a CsYIr4Fe4(112) slab (space group P4/mmm, no. 123) was studied in ML-r2SCAN meta-GGA, where its vacuum work function equals 3.5 eV.
Y4GaN5 (space group P2_1/c, no. 14) was studied in ML-r2SCAN meta-GGA, where its electron band mass equals 0.5 m_e.
Within ML-r2SCAN+rVV10, a film of TiN(001) on RhSi(001) (remark: this method failed a lab check) is found to have an interface separation energy of 1.8 J m-2.
iron antimonate (space group Pbcn, no. 60) was studied in ML-r2SCAN+U, with HSE06's ε∞, where its total (electronic + ionic) dielectric constant equals 17.
monolayer GaSe on Sb(0001) was studied in ML-r2SCAN+rVV10 with HSE06 band edges (remark: this method failed a lab check), where its Ec − EF at the interface equals 0.8 eV.
a TeSe5(201) slab (space group C2, no. 5) was studied in ML-r2SCAN+rVV10, where its surface formation energy equals 0.2 J m-2.
Within ML-r2SCAN+rVV10, a KMgScCl6(0001) slab (space group P-31c, no. 163) is found to have a surface formation energy of 0.2 J m-2.
Ni3In2Bi5 (space group P2/m, no. 10) was studied in ML-r2SCAN+rVV10, where its bulk modulus K equals 64 GPa.